Estimated by a model fitted to DFT

Tl(0001) on a NaInSe2(10-14) substrate | surrogate r²SCAN+rVV10 (remark: this method failed a lab check: work of separation) | work of separation: 0.47 J/m²
Pm-3m CoGa(110) on P63/mmc MnTe(10-12) | surrogate r²SCAN+rVV10 (remark: this method failed a lab check: work of separation) | work of separation: 1.38 J/m²
TiB(001) on a Nb2Se(001) substrate | surrogate r²SCAN+rVV10 | work of separation: 2.38 J/m²
P4/mmm MnAl(001) on Pm-3m LaPb3(100) | surrogate r²SCAN+rVV10 | work of separation: 2 J/m²
Fm-3m ZrN(100) on P63/mmc C(0001) | surrogate r²SCAN+rVV10 | work of separation: 0.84 J/m²
Ga2AsP(100) [zincblende (110)] on a Ca3SiO(100) substrate | surrogate r²SCAN+rVV10 | work of separation: 1.42 J/m²
IrO2(101) on a Te2SO7(110) substrate | surrogate r²SCAN+rVV10 (remark: this method failed a lab check: work of separation) | work of separation: 1.12 J/m²
Nb(110) on Ti5Si3(10−10) (Mn5Si3 type) | surrogate r²SCAN+rVV10 (remark: this method has passed no lab check, and failed one on pairs that react) | work of separation: 4.13 J/m²
P6/mmm VB2(10-12) on P21/c Ag2SiS3(001) | surrogate r²SCAN+rVV10 (remark: this method failed a lab check: work of separation) | work of separation: 2 J/m²
P21/m HfSe3(001) on Pa-3 MgSe2(110) | surrogate r²SCAN+rVV10 | work of separation: 0.26 J/m²
SiO2(101) (P43212) on a KF(100) substrate | surrogate r²SCAN+rVV10 | work of separation: 1 J/m²
Pm-3m TmMg(110) on P63/mmc BN(0001) | surrogate r²SCAN+rVV10 (remark: this method failed a lab check: work of separation) | work of separation: 0.54 J/m²
PrH2(110) on a ThTe(111) substrate | surrogate r²SCAN+rVV10 | work of separation: 1.48 J/m²
PrPt2(100) on a MgIn2S4(100) substrate | surrogate r²SCAN+rVV10 (remark: this method failed a lab check: work of separation) | work of separation: 2.62 J/m²
Ho(0001) on an YZn(100) substrate | surrogate r²SCAN+rVV10 | work of separation: 2.72 J/m²
Pt2Ge3(100) on a hexagonal GaN(10-10) substrate | surrogate r²SCAN+rVV10 (remark: this method failed a lab check: work of separation) | work of separation: 1.94 J/m²
TaO2(101) on a SrTl(111) substrate | surrogate r²SCAN+rVV10 | work of separation: 1.51 J/m²
Pt(111) on B-ended MgB2(10−14) (aluminium diboride type) | surrogate r²SCAN+rVV10 (remark: this method has passed no lab check, and failed one on pairs that react) | work of separation: 3.88 J/m²
MnIr(110) on a Ba2PbO4(001) substrate | surrogate r²SCAN+rVV10 (remark: this method failed a lab check: work of separation) | work of separation: 1.86 J/m²
WN(10-12) on a TbMg(100) substrate | surrogate r²SCAN+rVV10 | work of separation: 3.51 J/m²
Fd-3m YPt2(111) on Fm-3m YH2(111) | surrogate r²SCAN+rVV10 | work of separation: 2.49 J/m²
Nb2AlC(10-10) on a Pd(100) substrate | surrogate r²SCAN+rVV10 | work of separation: 3.55 J/m²
P63/mmc Cd(10-10) on Fm-3m Ir(110) | surrogate r²SCAN+rVV10 | work of separation: 3.45 J/m²
Ag(110) on a BaI2(001) substrate | surrogate r²SCAN+rVV10 (remark: this method failed a lab check: work of separation) | work of separation: 0.55 J/m²
Fd-3m YIr2(110) on R-3c Ga2O3(01-12) | surrogate r²SCAN+rVV10 (remark: this method failed a lab check: work of separation) | work of separation: 2.5 J/m²
BaNiO3(10-10) on a ZnF2(101) substrate | surrogate r²SCAN+rVV10 | work of separation: 0.72 J/m²
P-4m2 AlInAs2(112) [zincblende (110)] on Ibam SiS2(010) | surrogate r²SCAN+rVV10 | work of separation: 0.2 J/m²
Ti3Al(0001) on a BiNbO4(100) substrate | surrogate r²SCAN+rVV10 (remark: this method failed a lab check: work of separation) | work of separation: 3.3 J/m²
Cu3Sn(001) on a trigonal La2O3(0001) substrate | surrogate r²SCAN+rVV10 (remark: this method failed a lab check: work of separation) | work of separation: 0.61 J/m²
VB(010) on a Li2S(110) substrate | surrogate r²SCAN+rVV10 (remark: this method failed a lab check: work of separation) | work of separation: 1.4 J/m²
NaCl(100) on an Ag2O(110) substrate | surrogate r²SCAN+rVV10 | work of separation: 0.65 J/m²
Pnma Cr3C(011) on Fm-3m Rh(110) | surrogate r²SCAN+rVV10 | work of separation: 5.45 J/m²